Output of a DFT surrogate for possibly hypothetical materials (not simulated directly).

Compound & Space group & Method & Remark & Result \\
\hline
SnAgLa (010) surface & Pnma & ML-r²SCAN+rVV10 & - & vacuum work function 3.64 eV \\
AgMg(110) on Re-ended ReB2(0001) (rhenium diboride structure) & - & ML-r²SCAN+rVV10 & this method failed a lab check & interface separation energy 2.95 J m-2 \\